Surrogate-model predictions

crystal	theory	remark	ideal work of separation [J m-2]
Ba(110) on Al2SiO5(001) (andalusite structure)	estimated r2SCAN+rVV10	this method failed a lab check: a work of adhesion's change between two substrates	1.4
cubic ScPtSb(110) on top of cubic Cu₃NbS₄(110)	estimated r2SCAN+rVV10	-	1.2